Estimates for ideal, clean interfaces

{"compound": "hexagonal Co(0001)/FeNi3(110) interface", "method": "ML-predicted r2SCAN+rVV10", "work of separation W_sep [J m⁻²]": 4.22}
{"compound": "LaSe(100)/Rb2PtCl6(100) interface", "method": "ML-predicted r2SCAN+rVV10", "remark": "this method failed a lab check: work of separation", "work of separation W_sep [J m⁻²]": 0.44}
{"compound": "Fd-3m LaNi2(111) on R-3m Ba3As2O8(0001)", "method": "ML-predicted r2SCAN+rVV10", "remark": "this method failed a lab check: work of separation", "work of separation W_sep [J m⁻²]": 0.88}
{"compound": "TbHg(110)/ZrMo2(100) interface", "method": "ML-predicted r2SCAN+rVV10", "work of separation W_sep [J m⁻²]": 3.12}
{"compound": "ScAuSn(110)/Cu2CdGeTe4(001) interface", "method": "ML-predicted r2SCAN+rVV10", "work of separation W_sep [J m⁻²]": 1.33}
{"compound": "ZnTiO3(0001) (ilmenite structure)/K(110) interface", "method": "ML-predicted r2SCAN+rVV10", "remark": "this method failed a lab check: a work of adhesion's change between two substrates", "work of separation W_sep [J m⁻²]": 1.04}
{"compound": "R32 Ni3S2(10-11) on Pa-3 RuTe2(100)", "method": "ML-predicted r2SCAN+rVV10", "remark": "this method failed a lab check: work of separation", "work of separation W_sep [J m⁻²]": 0.84}
{"compound": "PbF2(111) (fluorite structure)/CuZn(110) interface", "method": "ML-predicted r2SCAN+rVV10", "remark": "this method failed a lab check: a work of adhesion's change between two substrates", "work of separation W_sep [J m⁻²]": 0.57}